{"compound": "LaCu4Ni3Au4", "space_group": "I4/mmm", "method": "ML-r2SCAN", "estimated band gap [eV]": 0.00}
{"compound": "Ga0.4375Al0.5625N/Mg0.0625Cd0.0625Zn0.875O heterostructure, (0001) orientation, at the in-plane lattice constant of GaN", "method": "ML-HSE06 + spin-orbit coupling", "remark": "this method failed a lab check", "hole barrier from the first layer into the second [eV]": -0.42}
{"compound": "Ni3ZnSrBa3Se8", "space_group": "R3m, No. 160", "method": "ML-r2SCAN", "remark": "without LO-TO splitting", "highest zone-center phonon frequency [cm-1]": 270}
{"compound": "CuSiO2", "space_group": "R-3m", "system": "N on O's site", "method": "ML-r²SCAN with HSE06 band edges", "remark": "further charges may be stable", "transition level above valence band (0/-1) [eV]": 0.66}
{"compound": "BeBa2TeO6", "space_group": "I4/mmm, No. 139", "method": "ML-r²SCAN and HSE06", "static dielectric constant": 16.9}
{"compound": "Eu2YbK3Cs6Br18", "space_group": "Pc, No. 7", "method": "ML-HSE06", "estimated band gap [eV]": 1.73}
{"compound": "Ga0.625In0.375Sb/In0.3125Al0.375Ga0.3125As0.3125Sb0.6875 heterostructure, (001) orientation, at the in-plane lattice constant of InAs", "method": "ML-HSE06 + spin-orbit coupling", "remark": "this method failed a lab check", "electron barrier from the first layer into the second [eV]": 0.08}
{"compound": "MgBe7O8", "space_group": "Cm", "system": "Cr on Mg's site", "method": "ML-r²SCAN with HSE06 band edges", "remark": "further charges may be stable", "transition level above valence band (+1/0) [eV]": 4.01}
{"compound": "MoNiF6", "space_group": "P-1, No. 2", "method": "ML-HSE06", "electronic permittivity": 2.56}
{"compound": "film of chalcopyrite copper aluminum ditelluride (110) on bcc tantalum(110)", "method": "ML-r²SCAN+rVV10", "remark": "this method failed a lab check", "work of separation [J/m²]": 2.36}
{"compound": "Li2Ge4SeS8", "space_group": "F23, No. 196", "method": "ML-r²SCAN+rVV10", "hole mass [m_e]": 1.82}
{"compound": "monolayer α-In2Se3 (octahedral In down) on Ag(111)", "method": "ML-r²SCAN+rVV10 with HSE06 band edges", "remark": "this method failed a lab check", "electron barrier [eV]": -0.55}
{"compound": "bilayer NbPt2Te2", "method": "ML-r²SCAN+rVV10", "remark": "this method failed a lab check", "work of separation [J/m²]": 0.401}
{"compound": "amorphous As10Sb3S61Se26", "method": "ML-r²SCAN+rVV10", "remark": "a learned potential made the glass", "Young's modulus [GPa]": 11.2}
{"compound": "ReTiGe2", "space_group": "P2_1, No. 4", "system": "(100) facet", "method": "ML-r2SCAN", "surface energy [J/m2]": 1.48}
{"compound": "BeMg2Se3", "space_group": "Cc, No. 9", "method": "ML-r²SCAN+rVV10", "remark": "without LO-TO splitting", "highest zone-center phonon frequency [cm-1]": 449}
{"compound": "P-3m1 ZrS2(0001) on P63/mmc YCuO2(11-22), fit 2", "method": "ML-r²SCAN+rVV10 with HSE06 band edges", "valence offset (film less substrate) [eV]": -0.27}
{"compound": "amorphous Si–Ti–O (21 at.% Si, 12.3 at.% Ti and 66.7 at.% O)", "method": "ML-r2SCAN", "remark": "a learned potential made the glass", "formation energy [eV/atom]": -2.94}
{"compound": "Al2SrB28", "space_group": "P1, No. 1", "system": "Al-on-Sr antisite defect", "method": "ML-HSE06", "remark": "further charges may be stable", "transition level above valence band (0/-1) [eV]": 1.38}
{"compound": "Hg3Zr5P", "space_group": "P6_3/mcm, No. 193", "system": "Hg_Zr + Zr_Hg antisite pair, charge: 0", "method": "ML-r2SCAN", "energy to exchange two nearby atoms [eV]": 1.91}
{"compound": "Mo3Mn2MgO12", "space_group": "P2_1/c, No. 14", "method": "ML-r²SCAN+U", "estimated band gap [eV]": 2.48}
{"compound": "SbTeH2", "space_group": "P1, No. 1", "system": "Sc interstitial", "method": "an ML model of the study of a defect (r²SCAN+rVV10, against HSE06's band edges)", "remark": "further charges may be stable", "defect's formation energy in mid-gap, under the growth that favours it [eV]": 3.31}
{"compound": "Fe2LaH6", "space_group": "P6/mmm, No. 191", "system": "(0001) facet", "method": "ML-r2SCAN", "work function [eV]": 2.12}
{"compound": "Ga0.8125Al0.1875N/Al0.75In0.25N heterostructure, (0001) orientation, at the in-plane lattice constant of InN", "method": "ML-HSE06 + spin-orbit coupling", "remark": "this method failed a lab check", "electron barrier from the first layer into the second [eV]": 0.18}